Approximate values: calculated results with some random noise added.

The approximate r2SCAN data give the segregation energy at the most favourable site for Al-doped Ru at 600 K as -0.30 eV.
What does approximate r2SCAN give for the segregation energy at the most favourable site of Al-doped Ta at 800 K? about -0.8 eV.
For a system consisting of F-doped hcp-Co at 550 K, the approximate r2SCAN segregation energy at the most favourable site is about -0.77 eV.
For Sb-doped Mo at 400 K, the approximate r2SCAN segregation energy at the most favourable site is -1.43 eV.
Using approximate r2SCAN, we find that the segregation energy at the most favourable site for Bi in W at 600 K is -2.59 eV.
The predicted segregation energy at the most favourable site for Ca-doped Cu at 550 K, using approximate r2SCAN, is about -1.4 eV.
The approximate r2SCAN functional places the segregation energy at the most favourable site for Ta-doped Cu at 500 K at about -0.9 eV.
Question: For Be-doped Ir at 900 K, what is the segregation energy at the most favourable site in approximate r2SCAN? Answer: about -1.23 eV.
For a system consisting of S-doped Al at 600 K, the approximate r2SCAN segregation energy at the most favourable site is -1.36 eV.
In the case of Si-doped Rh at 700 K, the segregation energy at the most favourable site from approximate r2SCAN is about -1.17 eV.
Approximate r2SCAN segregation energy at the most favourable site for Cu-doped Au at 400 K: about -0.16 eV.
Using approximate r2SCAN, we find that the segregation energy at the most favourable site for Pt in Pd at 500 K is about 0.02 eV.
For a system consisting of Cd-doped Au at 850 K, the approximate r2SCAN segregation energy at the most favourable site is 0.45 eV.
For the segregation energy at the most favourable site for Li-doped Ti at 550 K, the approximate r2SCAN value is about -0.17 eV.
With exchange and correlation described by approximate r2SCAN, the segregation energy at the most favourable site for Ir-doped Ta at 550 K is -0.51 eV.
Based on approximate r2SCAN, the segregation energy at the most favourable site for Au-doped Ag at 750 K is estimated at -0.1 eV.
The value we adopt for the approximate r2SCAN segregation energy at the most favourable site of Be in Ir at 900 K is about -0.98 eV.
Using approximate r2SCAN, we find that the segregation energy at the most favourable site for Ru-doped Al at 750 K is -0.54 eV.
